Rough figures, taken from calculations and perturbed at random

approximate HSE06 run on InGaZnO4 (P2/m), Sn on In's site next to a vacancy of In, an ordered alloy (remark: the host may rearrange around Sn_In–v_In(+1); the host may rearrange around v_In(0)) finished: energy lowering upon pairing, Sn_In(+1) + v_In(0) → Sn_In–v_In(+1) = -0.16 eV